Crystal, Space group, System, Theory, Remark, Result
Ra2PbCeO6, "R-3, no. 148", -, ML-r2SCAN+U, -, conduction-band effective mass 6 m0
Gd5Si3 contact on GaSb(001), -, -, ML-r2SCAN, -, interfacial energy σ -0.6 J m-2
Ca2MnP2, "Ibam, no. 72", "V_Mn, in the growth that favours it most", ML-r2SCAN with HSE06 band edges, further charges may be stable, midgap formation energy 1.1 eV
Au(111) contact to 1L-WSSe (S side down), -, -, ML-r2SCAN+rVV10, -, unrelaxed work of adhesion 0.6 J m-2
cubic PbTe(100)/orthorhombic SrZnO2(101) junction, -, -, ML-r2SCAN+rVV10, this method failed a lab check, ideal work of separation 0.7 J m-2
"interface of ZnO with In0.25Al0.4375Ga0.3125N, (0001) orientation, at the in-plane lattice constant of In0.3125Al0.6875N", -, -, ML-HSE06 with spin–orbit coupling, this method failed a lab check, conduction-band offset (In0.25Al0.4375Ga0.3125N minus ZnO) 0.2 eV
Zr6Al, P-31m, -, ML-r2SCAN, without LO-TO splitting, top zone-centre optical mode 243 cm-1
Au3GeTe4 (001) surface, "I-42m, no. 121", -, ML-r2SCAN, -, work function Φ 5.0 eV
CaLa8Bi7Pt16, "Pmmn, no. 59", -, ML-r2SCAN, -, enthalpy of formation -1.0 eV/atom
amorphous Ti17.3Si10.5Y9.8O46.8N15.6, -, -, an ML model of a learned potential, -, specific mass 4.2 g cm⁻³
"interface of CaSnO3 with La0.5Bi0.5In0.5Lu0.5O3, (001) orientation, at the in-plane lattice constant of PrScO3", -, -, an ML model of a dielectric-dependent hybrid with spin–orbit coupling, this method failed a lab check, valence-band offset (CaSnO3 minus La0.5Bi0.5In0.5Lu0.5O3) -1.6 eV
two-layer WCu2Te4, -, -, ML-r2SCAN+rVV10, this method failed a lab check, W_sep 0.34 J m-2
CaAlAsS4, P-1, "(001) surface, from the bulk band edges", ML-r2SCAN+rVV10, -, E_vac − E_VBM 6.2 eV
Cd7Ga8SnP8Se8, P1, -, ML-r2SCAN, -, ε∞ (r2SCAN) 9
Ba14Be7B3N3O21, "P3m1, no. 156", -, ML-HSE06, -, ion-clamped dielectric constant 3.4
"interface of HgxZn1−xSe (x = 0.3125) with In0.3125Al0.375Ga0.3125Sb, (001) orientation, at the in-plane lattice constant of GaAs0.125Sb0.875", -, -, ML-HSE06 with spin–orbit coupling, this method failed a lab check, conduction-band offset (In0.3125Al0.375Ga0.3125Sb minus Hg0.3125Zn0.6875Se) 1.0 eV
La2AlInFe2O9 (110) surface, "Cmc21, no. 36", from the bulk band edges, ML-r2SCAN, -, E_vac − E_VBM 5.3 eV
trigonal La2O3(01-11) covered by B1 MgO(100), -, -, ML-r2SCAN+rVV10 with HSE06 band edges, -, valence-band offset (MgO minus La2O3) -0.1 eV
Lu5Si3 contact on 6H-SiC(0001), -, -, ML-r2SCAN, -, interfacial energy σ 1.7 J m-2
VTaCaC, P63mc, -, ML-r2SCAN, -, bulk elastic modulus 96 GPa
amorphous Al-Si-La-O (cation ratio Al:Si:La = 73:21:6), -, -, ML-r2SCAN+rVV10, a learned potential made the glass, gravimetric density 3.2 g cm⁻³
cubic GaP(110) covered by orthorhombic Sr3Sn2O7(100), -, -, ML-r2SCAN+rVV10 with HSE06 band edges, -, valence-band offset (Sr3Sn2O7 minus GaP) -2.1 eV
ZrTa2O7, P21/c, -, ML-r2SCAN, -, static k value 36
cubic BaSnO3(100)/cubic BP(110) junction, -, -, ML-r2SCAN+rVV10, this method failed a lab check, ideal work of separation 1.6 J m-2
hexagonal WC(11-20)/tetragonal SrAu2O4(100), -, -, ML-r2SCAN+rVV10 with HSE06 band edges, this method failed a lab check, Schottky barrier Φn 1.3 eV
ThB4O8, "C2/c, no. 15", -, ML-r2SCAN, -, bulk elastic modulus 199 GPa
GaIr3O8, Immm, -, ML-r2SCAN, -, G-modulus 106 GPa
Ca6Bi2AsSb, "P21/c, no. 14", Li_Ca, ML-r2SCAN+rVV10 with HSE06 band edges, further charges may be stable, (0/-) acceptor level above the valence band 0.2 eV
two-layer CrTe, -, -, ML-r2SCAN+rVV10, this method failed a lab check, W_sep 0.41 J m-2
SnLaF6, P-1, -, ML-HSE06, -, estimated energy gap 3.9 eV
Na9Y3Si2Se13, I4/m, -, ML-r2SCAN+rVV10, without LO-TO splitting, top zone-centre optical mode 420 cm-1
Er2Ni6ZnAl8Si, "Cmmm, no. 65", -, ML-r2SCAN, -, intrinsic resistivity at 300 K 12 micro-ohm cm